Estimated by a model fitted to DFT

| crystal | theory | work of separation W_sep [J/m²] |
|---|---|---|
| P21/m TaSe3(001) on Pm-3m YB6(110) | ML-estimated r2SCAN+rVV10 | 1.1 |